a W$_3$Cd gate electrode on a-ZrO$_2$ was studied in ML-r²SCAN (remark: a learned potential made the glass; this method failed a lab check), where its effective gate work function φ$_m$,eff equals 3.98 eV.
Within ML-r2SCAN+rVV10, silver(001)/Sr-terminated SrVO$_3$(001) (remark: this method failed a lab check) is found to have a work of separation W$_{sep}$ of 0.87 J m⁻².
N in Al at 450 K was studied in ML-r²SCAN, where its free energy of grain boundary segregation equals -0.39 eV.
orthorhombic GeAsSe(001) on a 6H silicon carbide (0001)B substrate was studied in ML-r2SCAN+rVV10 (remark: this method failed a lab check), where its work of separation W$_{sep}$ equals 1.12 J m⁻².
Within ML-r2SCAN+rVV10 with HSE06 band edges, antimony(0001)/magnesium titanate (10−14) is found to have an electron injection barrier of 1.38 eV.
Within ML-r2SCAN with HSE06's shift, non-crystalline Hf$_{0.72}$Ti$_{0.22}$Nb$_{0.06}$O$_x$ (remark: a learned potential made the glass; this method failed a lab check) is found to have a predicted Tauc-plot optical bandgap of 4.28 eV.
Within ML-r2SCAN+rVV10 with HSE06 band edges, a cubic TiRu(110)/monoclinic gallium oxide (100) stack (remark: this method failed a lab check) is found to have an electron injection barrier of 0.07 eV.
a Hf$_3$Ni gate electrode on a-ZrO$_2$, interfacial oxygen 4.5 nm⁻² was studied in ML-r²SCAN (remark: a learned potential made the glass), where its ideal work of separation with unrelaxed surfaces equals 4.12 J m⁻².
non-crystalline Ge-Al-Y-O-N (cation ratio Ge:Al:Y = 54:30:16, N/(N+O) = 0.4) was studied in an ML model of a learned potential, where its mass per unit volume equals 4.08 g cm⁻³.
An interstitial Fe atom in MgInF$_3$ (magnesium indium fluoride) in Pm-3m was studied in an ML model of the study of a defect (r2SCAN+rVV10, against HSE06's band edges) (remark: further charges may be stable), where its ΔE$_f$ of the defect at midgap under optimal growth conditions for its formation equals 3.45 eV.
Within ML-r²SCAN, P in dilute solid solution in body-centered cubic Nb is found to have a heat of solution with respect to the pure elemental solute of -1.41 eV.
The (1 0 1) face of CeVCr$_2$F$_{12}$ (cerium vanadium chromium fluoride) in P2$_1$ (from the bulk band edges) was studied in ML-HSE, where its ionization energy equals 7.75 eV.
the gold(111)/single-layer molybdenum ditelluride contact was studied in ML-r2SCAN+rVV10, where its work of separation without relaxation equals 0.77 J m⁻².
a tetragonal CoPt(001)/calcium nitride fluoride (001) (I4$_1$/amd) stack was studied in ML-r2SCAN+rVV10 with HSE06 band edges (remark: this method failed a lab check), where its electron injection barrier equals 1.55 eV.
Within ML-r2SCAN with HSE06 band edges, the point defect V_Nb in RbTaNb12O33 in Pmmm (remark: further charges may be stable) is found to have a (-/0) defect level above the top of the valence band of 1.34 eV.
Within ML-HSEsol, Ge$_3$CdTe$_8$ in R-3 is found to have a static ε$_r$ of 20.7.
Within ML-r2SCAN+rVV10, AsO(SO$_4$)F in P2$_1$/c is found to have a compression modulus of 43.4 GPa.
amorphous Ta72La28 oxide was studied in ML-r2SCAN with HSE06's shift (remark: a learned potential made the glass; this method failed a lab check), where its predicted Tauc-plot optical bandgap equals 4.85 eV.
A neutral Se-site vacancy in YCdAsSe in P-3 (Se-rich) was studied in ML-r2SCAN+rVV10, where its defect formation enthalpy ΔH$_f$ equals 4.10 eV.
Ce2S2Te in I4/mmm was studied in ML-r²SCAN, where its valence-band hole effective mass equals 11.9 m₀.
Within ML-r²SCAN, Hf4TiSn3O16 in I-4m2 is found to have a static ε$_r$ of 26.8.
Sr2GaSnP in P21/m was studied in ML-r2SCAN+rVV10, where its formation energy equals -0.87 eV per atom.
Within ML-HSE06 with spin–orbit coupling, the InP$_{0.5}$Sb$_{0.5}$/In$_{0.4375}$Ga$_{0.5625}$As interface, strained to InP (001) (remark: this method failed a lab check) is found to have a valence-band offset (InP$_{0.5}$Sb$_{0.5}$ minus In$_{0.4375}$Ga$_{0.5625}$As) of 0.48 eV.
Within ML-r²SCAN, Cu$_8$Sn$_2$Au$_3$S$_3$ (copper tin gold sulfide) in P-3m1 is found to have a plasma frequency of 3.56 eV.